Output of a DFT surrogate for materials that may not exist:

formula, symmetry, method, εs
Fe2(HF2)(AsF6)F2, P-1, ML-r²SCAN and r²SCAN+rVV10, 6.0
CaTiCl6, P321, ML-r²SCAN+U+rVV10 and PBEsol+U, 9